These calculated values have been blurred a little, so none is exact.

Density functional theory with approximate hybrid DFT (HSE06) puts the donor ionization energy (0/1+) for Ga on Si's site next to interstitial Li in alpha-quartz SiO2 (P3221) (remark: Ga_Si–Li_i can rearrange into a lower defect) at 7.35 eV.
Approximate hybrid DFT (HSE06) | Ca vacancy in CaF2 (Fm-3m) | (2-/1-) level's depth below the conduction band minimum | about 8.28 eV
Question: For a Si_C-Hᵢ pair in cubic diamond (C) (remark: Si_C–H_i(0) is lower with its parts further apart), what is the (1-/0) level's depth below the conduction band minimum in approximate hybrid DFT (HSE06)? Answer: about 2.17 eV.
For a Lu_Hf-Fᵢ pair in m-HfO₂ (remark: the host may rearrange around Lu_Hf–F_i(-1); Lu_Hf–F_i can rearrange into a lower defect), approximate hybrid DFT (HSE06) gives the (2-/1-) level's depth below the conduction band minimum as 3.72 eV.
The approximate hybrid DFT (HSE06) number for the (1-/0) level's depth below the conduction band minimum of Mg on Zn's site next to N on O's site in InGaZnO4 (P2/m, an ordered alloy) is about 0.78 eV.
What does approximate hybrid DFT (HSE06) give for the (1+/2+) level's depth below the conduction band minimum of a Sb_Sn-Zn_Sn pair in rutile SnO₂ (P4₂/mnm)? about 3.08 eV.
Entry for a C_Si-Ge_Si pair in beta-Si₃N₄: approximate hybrid DFT (HSE06) (1-/0) level's depth below the conduction band minimum = 1.5 eV.
Evaluating the (1-/1+) level's depth below the conduction band minimum for a C_N-F_N pair in hexagonal GaN with approximate hybrid DFT (HSE06) gives -0.2 eV.
The table lists the approximate hybrid DFT (HSE06) donor ionization energy (0/1+) for a Mg_Si-Fᵢ pair in α-quartz SiO₂ (remark: Mg_Si–F_i(+1) can rearrange into a lower defect; the host may rearrange around Mg_Si–F_i(+1); Mg_Si–F_i(0) can rearrange into a lower defect; Mg_Si–F_i can rearrange into a lower defect) as about 6.21 eV.
